Estimates, from a fitted model

For each compound: ML-estimated formation energy [eV/at.]; ML-estimated bulk modulus [GPa]; ML-estimated Young's modulus [gigapascals]
SiH2O3 is -2.1, 23.3, 44.8
CdSr3Ge12O28 is -2.2, 103, 106
CPb (F-43m, no. 216) is 0.9, 100, 134
Sm3SbO7 is -3.2, 155, 203
CuI2 is -0.23, 17.6, 22.9
BiO0.5Se0.5Br is -0.9, 35.3, 44.1
CaI (P42/ncm, no. 138) is -1.5, 23.2, 29.4
Sr7H12F2 (P-6, no. 174) is -1.1, 42.5, 66